rhombohedral Mg₄Ti₃Fe₈SbPd₁₆ in R-3m, no. 166; ML-r²SCAN; predicted band gap: 0.00 eV
Pr4Ti2SnO12 in R-3; ML-r²SCAN (remark: 4f levels left out); predicted band gap: 3.76 eV
hexagonal hafnium tin oxide (Hf₅Sn₃O) in P6₃/mcm, no. 193; ML-r²SCAN; predicted band gap: 0.00 eV
tetragonal intermetallic CoPd₁₂In₃ in I-42d, no. 122; ML-r²SCAN; predicted band gap: 0.00 eV
tetragonal Ba₂Au₂Cu₄As₃P₂ in I4/mmm, no. 139; ML-r²SCAN; predicted band gap: 0.00 eV
orthorhombic yttrium manganese nitride (Y₄MnN₅) in Pmmm, no. 47; ML-r²SCAN; predicted band gap: 0.00 eV
orthorhombic strontium nickel hafnium oxide (Sr₂NiHfO₅) in Cmc2₁, no. 36; ML-r²SCAN; predicted band gap: 1.93 eV
orthorhombic intermetallic TbAgGa₂ in Cmcm, no. 63; ML-r²SCAN (remark: 4f levels left out); predicted band gap: 0.00 eV
Ba3ZrO5 in C2/c; ML-r²SCAN+D4; predicted band gap: 3.48 eV
tetragonal sodium zinc bismuth phosphide (NaZnBiP) in I4/mmm, no. 139; ML-r²SCAN; predicted band gap: 0.00 eV
trigonal aluminum ruthenium germanide (Al₂Ru₄Ge₃) in P-3m1, no. 164; ML-r²SCAN; predicted band gap: 0.00 eV
monoclinic BiCu₂SbS₄ in Cm, no. 8; ML-r²SCAN; predicted band gap: 0.73 eV
monoclinic lanthanum nickel rhodium oxide (La₂NiRhO₆) in C2/m, no. 12; ML-r²SCAN+U; predicted band gap: 0.15 eV
orthorhombic strontium tetraborate in Cmcm, no. 63; ML-r²SCAN+U; predicted band gap: 7.30 eV
monoclinic Li₃Mo(PO₄)₂ in C2/m, no. 12; ML-r²SCAN+U; predicted band gap: 4.10 eV
orthorhombic MgGa₃SiO₆(BO₃) in Pnma, no. 62; ML-r²SCAN; predicted band gap: 4.25 eV